Approximate values from a learned model for possibly hypothetical materials (not calculations)

compound & space group & case & functional & result \\
\hline
Y2CuPO2 & P63/mmc & - & ML-DFT-r2SCAN & C13 74 GPa \\
triclinic Ni₄AsRh₁₄Au₇ & P-1 & - & ML-DFT-r2SCAN & 633 nm reflectance 72 % \\
orthorhombic Ca₃Hf₄TiPd₈ intermetallic & Cmm2 & - & ML-DFT-r2SCAN & unscreened plasma energy (minimum over polarisation directions) 2.6 eV \\
orthorhombic Hf₃Ti₃PdRh intermetallic & Cmme & - & ML-DFT-r2SCAN & C66 60 GPa \\
orthorhombic Sc₂PtAs (scandium platinum arsenide) & Amm2 & - & ML-DFT-r2SCAN & density of states at the Fermi level with spin-orbit coupling 0.35 per eV per atom \\
orthorhombic W₂Te (tungsten telluride) & Fmmm & - & ML-DFT-r2SCAN & ε′(633 nm) 13 \\
Mn2As2Se2O4F17 & P21 & - & ML-r²SCAN+U & C66 11 GPa \\
tetragonal Zr₄CuGe (zirconium copper germanide) & I422 & - & ML-DFT-r2SCAN & interband ε2 at 0.75 eV 58 \\
monoclinic Ra₂SrO₃ (radium strontium oxide) & C2/c & at 300 K & ML-DFT-r2SCAN & median speed of heat-carrying phonons 1.9 km/s \\
monoclinic KRbTlAlS₄ & C2 & - & ML-DFT-r2SCAN & calculated density 3.5 g/cc \\
Sr2Zn3Si & R-3m & - & ML-DFT-r2SCAN & reflectance at the dip 50 % \\
tetragonal La₆MgSn intermetallic & P4/mmm & - & ML-DFT-r2SCAN & DOS at the Fermi level 1.2 per eV per atom \\
trigonal K₄Si₂Au₄Se₃S₉ & P-3 & - & ML-r²SCAN+rVV10 & maximum phonon frequency 571 cm-1 \\
trigonal PdGaRuZn₃ intermetallic & P3m1 & - & ML-DFT-HSE06 & calculated density 9 g/cc \\
orthorhombic Ir₃O (iridium oxide) & Imma & - & ML-DFT-r2SCAN & Young's modulus 300 GPa \\
trigonal CuV₂O₄ (copper vanadium oxide) & P3m1 & - & ML-r²SCAN+rVV10 & cohesive energy per atom 5.8 eV atom⁻¹ \\